{"compound": "AlF3", "space_group": "R-3c", "system": "Cl on F's site", "method": "ML-r2SCAN with HSE06 band edges", "remark": "further charges may be stable", "(+1/0) charge transition level above the VBM [eV]": 2.38}
{"compound": "RhGa3O6", "space_group": "P-1", "system": "N_{O} defect", "method": "ML-r2SCAN with HSE06 band edges", "remark": "further charges may be stable", "(+1/0) charge transition level above the VBM [eV]": 0.31}
{"compound": "Er2MgTe4", "space_group": "Fd-3m", "system": "interstitial Te", "method": "ML-DFT-HSE06", "remark": "further charges may be stable; 4f levels left out", "(+1/0) charge transition level above the VBM [eV]": 0.25}
{"compound": "BaAl2S4", "space_group": "I422", "system": "H_{i} defect", "method": "ML-DFT-HSE06", "remark": "further charges may be stable", "(+1/0) charge transition level above the VBM [eV]": 2.56}
{"compound": "NaMg8Sn7As8P7", "space_group": "P4mm", "system": "Sn_{Mg} defect", "method": "ML-r2SCAN+rVV10 with HSE06 band edges", "remark": "further charges may be stable", "(+1/0) charge transition level above the VBM [eV]": 1.03}
{"compound": "CdGaPSe", "space_group": "R3m", "system": "Sn_{Ga} defect", "method": "ML-DD-RSH-CAM", "remark": "further charges may be stable", "(+1/0) charge transition level above the VBM [eV]": 1.82}
{"compound": "CrO3", "space_group": "P21/m", "system": "Cl_{O} defect", "method": "ML-DFT-HSE06", "remark": "further charges may be stable", "(+1/0) charge transition level above the VBM [eV]": 1.41}
{"compound": "Cu2SrSnSe4", "space_group": "I-4", "system": "H_{i} defect", "method": "ML-DFT-HSE06", "remark": "further charges may be stable", "(+1/0) charge transition level above the VBM [eV]": 0.89}
{"compound": "Zn4BaS5", "space_group": "I-4", "system": "Ba_{i} defect", "method": "ML-DFT-HSE06", "remark": "further charges may be stable", "(+1/0) charge transition level above the VBM [eV]": 2.87}
{"compound": "Ga31BiAs8P24", "space_group": "R3m", "system": "Ga_{i} defect", "method": "ML-r2SCAN with HSE06 band edges", "remark": "further charges may be stable", "(+1/0) charge transition level above the VBM [eV]": 1.19}
{"compound": "AgMg2InTe4", "space_group": "I-42m", "system": "Sm on Ag's site", "method": "ML-DFT-HSE06", "remark": "further charges may be stable; 4f levels left out", "(+1/0) charge transition level above the VBM [eV]": 1.81}
{"compound": "NaLi3(NO3)4", "space_group": "R32", "system": "O vacancy", "method": "ML-DFT-HSE06", "remark": "further charges may be stable", "(+1/0) charge transition level above the VBM [eV]": 1.07}
{"compound": "ordered CuGaTe1.5S0.5", "space_group": "C2", "system": "Mg_{Cu} defect", "method": "ML-DFT-HSE06", "remark": "further charges may be stable", "(+1/0) charge transition level above the VBM [eV]": 1.44}
{"compound": "Ca2Ge", "space_group": "Pnma", "system": "interstitial Ca", "method": "ML-DFT-HSE06", "remark": "further charges may be stable", "(+1/0) charge transition level above the VBM [eV]": 0.69}
{"compound": "InAl3As4", "space_group": "P-43m", "system": "As vacancy", "method": "ML-DFT-HSE06", "remark": "further charges may be stable", "(+1/0) charge transition level above the VBM [eV]": 1.21}
{"compound": "ordered GaSb0.25P0.75", "space_group": "P-43m", "system": "P_{i} defect", "method": "ML-DFT-HSE06", "remark": "further charges may be stable", "(+1/0) charge transition level above the VBM [eV]": 0.45}
{"compound": "TiS3", "space_group": "P21/m", "system": "F_{S} defect", "method": "ML-DFT-HSE06", "remark": "further charges may be stable", "(+1/0) charge transition level above the VBM [eV]": 0.99}
{"compound": "RhPS", "space_group": "R3", "system": "S on P's site", "method": "ML-DD-RSH-CAM", "remark": "further charges may be stable", "(+1/0) charge transition level above the VBM [eV]": 1.73}
{"compound": "Au2SeS4", "space_group": "P21/m", "system": "Co_{S} defect", "method": "ML-r2SCAN+rVV10 with HSE06 band edges", "remark": "further charges may be stable", "(+1/0) charge transition level above the VBM [eV]": 0.23}
{"compound": "Zr3GeO8", "space_group": "I-42m", "system": "interstitial O", "method": "ML-DFT-HSE06", "remark": "further charges may be stable", "(+1/0) charge transition level above the VBM [eV]": 1.01}
{"compound": "GeO2", "space_group": "P63/mmc", "system": "vanadium incorporated on the Ge sublattice", "method": "ML-DFT-HSE06", "remark": "further charges may be stable", "(+1/0) charge transition level above the VBM [eV]": 1.92}
{"compound": "Zn3WO6", "space_group": "Pna21", "system": "Sn_{W} defect", "method": "ML-DD-RSH-CAM", "remark": "further charges may be stable", "(+1/0) charge transition level above the VBM [eV]": 1.66}
{"compound": "Rb2BiPuO6", "space_group": "Fm-3m", "system": "Cl_{O} defect", "method": "ML-DFT-HSE06", "remark": "further charges may be stable", "(+1/0) charge transition level above the VBM [eV]": 1.28}
{"compound": "Zn2PtO4", "space_group": "I-42d", "system": "Al_{Zn} defect", "method": "ML-r2SCAN with HSE06 band edges", "remark": "further charges may be stable", "(+1/0) charge transition level above the VBM [eV]": 2.39}